Estimates from a network trained on simulations for materials that may not exist (not calculations):

We ran ML-r2SCAN meta-GGA on Ti$_8$Mg$_7$K$_{14}$PoO$_{32}$ [Cm, monoclinic] and found that its enthalpy of formation is -2.68 eV per atom.
When largely disordered Ti$_3$Sc deposited on a-HfO$_2$, with 7 interfacial O atoms per nm² is calculated with ML-r2SCAN meta-GGA (remark: a learned potential made the glass; this method failed a lab check), the effective gate work function φ$_m$,eff is 3.49 eV.
When orthorhombic PtSi(011)/hexagonal AlN(10$\bar{1}$0) is calculated with ML-r2SCAN+rVV10 with HSE06 band edges (remark: this method failed a lab check), the n-SBH is 2.74 eV.
We ran ML-r2SCAN+U and HSE06 on FeMnBaF$_7$ [P2$_1$/c, monoclinic] and found that its static ε$_r$ is 10.7.
When Ac3Nb8Hg6W [P63mc] is calculated with ML-r2SCAN meta-GGA, the shear modulus G is 32.9 GPa.
We ran ML-r2SCAN meta-GGA on Co$_5$AgTe$_8$ [F$\bar{4}$3m, cubic] and found that its bulk elastic modulus is 75 GPa.
We ran ML-r2SCAN meta-GGA on the (001) surface of Hg$_4$Zr$_3$Er [Im$\bar{3}$m, cubic] and found that its γ$_{surf}$ is 1.36 J m-2.
We ran ML-r2SCAN meta-GGA on CuSrSb$_2$O$_5$ [P$\bar{1}$, triclinic] and found that its static ε$_r$ is 12.9.